Please note that all values here are machine-learned estimates of the indicated method's results, not actual calculations or measurements. Some random noise has been added.

Based on ML-estimated HSE06, the association energy (energy released on pairing, with all species neutral) for Sc substituting for Si next to substitutional N on the Si site in SiGe, ordered as zinc blende (the real alloy is random) is estimated at 1.54 eV.
Question: For the N_i defect at an interface site in the IrO2 (rutile type)/Si(110) stack (remark: an idealized interface), what is the interface segregation energy (referenced to the dopant inside the semiconductor, negative if the best interface site attracts it) in ML-estimated r2SCAN? Answer: -2.00 eV.
Entry for Al substituting for Si at the buried interface of Rh2Sn-covered Si(111) (remark: an idealized interface): ML-estimated r2SCAN segregation energy (final minus initial energy as the dopant leaves the semiconductor interior for the best interface site) = -1.3 eV.
Going by ML-estimated r2SCAN, the segregation energy (minimum dopant energy over interface sites minus its energy within the semiconductor) for the Ir2Si (Co2Si type)/Si(110) heterointerface hosting one P atom in place of a host Si atom (remark: an idealized interface) should be -0.7 eV.
Estimated segregation energy (final minus initial energy as the dopant leaves the semiconductor interior for the best interface site) for Zn occupying one Si site at the interface of Mo3Ga on Si(111) (remark: an idealized interface) (ML-estimated r2SCAN): -1.4 eV.
Within the ML-estimated r2SCAN approximation, the film-substrate work of separation (including relaxation, with the impurity remaining on the surface where it is more stable) for TiN(001) bonded to FeB-type TiB(210) with a sheet density of 2.6e14 Cl atoms per cm² in between (remark: not checked against measurements) takes the value 0.0 J/m².
For the binding energy (separated minus paired, all defects neutral) of one Ge atom in place of a host Ga atom and Cr at an interstitial site on neighbouring sites in zinc-blende GaP, ML-estimated HSE06 yields about 0.15 eV.
According to ML-estimated HSE06, the pair binding energy for the 1NN complex of Mn at a site normally held by B with C at an interstitial site in bulk hexagonal BN (remark: all defects neutral) equals 2.3 eV.
Note that the ML-estimated HSE06 binding energy (cost of moving the two defects far apart, all species neutral) for SiGe, ordered as zinc blende (the real alloy is random) with an interstitial Zr atom sitting right next to an interstitial N atom is 2.6 eV.
Here the binding energy (separated minus paired, all defects neutral) for Be on the Y sublattice paired with Bi on the Y sublattice at nearest-neighbour distance in bixbyite Y2O3 is given by ML-estimated HSE06 as about 4.0 eV.
